Estimates for ideal, clean interfaces

Cmcm TaB(010) covered by P3̄m1 TiTe₂(0001) was studied in ML-r2SCAN+rVV10, where its work of separation equals 2.23 J/m².

Within ML-r2SCAN+rVV10, Fm3̄m Tl₂PtCl₆(111) covered by P4/nmm InBi(001) (remark: this method failed a lab check: work of separation) is found to have a work of separation of 0.31 J/m².

P63/mmc Ti(0001) on Pm-3m CsBr(100) was studied in ML-r2SCAN+rVV10 (remark: this method failed a lab check: work of separation), where its work of separation equals 0.73 J/m².

Within ML-r2SCAN+rVV10, I4/mmm MoSi₂(110) covered by Pm3̄m NdHg(111) is found to have a work of separation of 2.44 J/m².

Within ML-r2SCAN+rVV10, I4/mmm TiH2(101) on Cmcm ScGe(001) is found to have a work of separation of 1.71 J/m².

P4/mmm TiAl(001) on R-3m Sr3P2O8(01-12) was studied in ML-r2SCAN+rVV10 (remark: this method failed a lab check: work of separation), where its work of separation equals 1.11 J/m².

Within ML-r2SCAN+rVV10, Fm3̄m Cs₂TeCl₆(100) covered by Pm3̄m FeNi₃(100) (remark: this method failed a lab check: work of separation) is found to have a work of separation of 0.43 J/m².

Within ML-r2SCAN+rVV10, Pm-3m KTaO3(100) on I4mm BaSrTi2O6(110) [perovskite (100)] is found to have a work of separation of 1.19 J/m².

Pnnm PtGe₂(101) covered by Pm3̄m LaCd(110) was studied in ML-r2SCAN+rVV10, where its work of separation equals 2.44 J/m².

Within ML-r2SCAN+rVV10, P4mm BaTiO₃(100) covered by P6₃/mmc Ru₂B₃(101̄2) (remark: this method failed a lab check: work of separation) is found to have a work of separation of 2.47 J/m².

Within ML-r2SCAN+rVV10, Pmc2₁ ScAlN₂(010) [wurtzite (10-10)] covered by F4̄3m CdS(110) is found to have a work of separation of 1.46 J/m².

Within ML-r2SCAN+rVV10, Cu(111)/C54-structured TiSi₂(001) (remark: this method has passed no lab check, and failed one on pairs that react) is found to have a work of separation of 3.1 J/m².